compound; symmetry; system; method; remark; result
LiAgF2; R-3m; -; ML-G0W0 with spin-orbit coupling; -; predicted band gap 4.5 eV
Nb5Si3 on 3C-SiC(001); -; -; ML-r²SCAN with HSE06 band edges; this method failed a lab check; electron barrier 0.4 eV
Ag3AsO4; No. 121; (110) surface; ML-r2SCAN; -; surface energy 0.5 J/m2
Cu(001) on CaTiO3(100) (orthorhombic perovskite structure); -; -; ML-r²SCAN+rVV10 with HSE06 band edges; -; electron barrier 0.2 eV